{"compound": "Cs2CaMg2HfN4", "space_group": "P-3m1", "system": "(01-12) surface", "method": "ML-r²SCAN+rVV10", "surface energy [J/m2]": 0.59}
{"compound": "PbZnEu", "space_group": "Pnma", "system": "(101) slab", "method": "ML-r²SCAN", "surface energy [J/m2]": 0.68}
{"compound": "YLiCsCl5", "space_group": "C2/c", "method": "ML-r²SCAN+rVV10", "hole mass [m_e]": 5.4}
{"compound": "melt-quenched amorphous Zr–Mg–O (26.5 at.% Zr, 10.3 at.% Mg and 63.2 at.% O)", "method": "ML-r²SCAN+rVV10", "remark": "a learned potential made the glass", "formation energy [eV/atom]": -3.51}